Output of a DFT surrogate for materials that may not exist:

[ML-r2SCAN, without spin-orbit coupling, over all directions] Hf3WN6 (Ia-3): effective mass of electrons = 0.59 m₀
[ML-HSE06+SOC] In0.625Al0.375As0.375Sb0.625/Zn0.6875Hg0.3125Te, pseudomorphic on ZnSe0.375Te0.625(110) (remark: this method failed a lab check): hole barrier from In0.625Al0.375As0.375Sb0.625 into Hg0.3125Zn0.6875Te = 0.23 eV
[ML-r2SCAN] rhombohedral BaOs2As2 (R3, rhombohedral): modulus of rigidity = 34.9 GPa
[ML-r2SCAN with HSE06 band edges] Nb5Si3 on GaN(000-1) (remark: this method failed a lab check): electron barrier height = 0.58 eV